Q: What does ML-r²SCAN give for orthorhombic Sr2As3Ge (Imm2, No. 44)?
A: The Im(ε) at 633 nm is 7.7.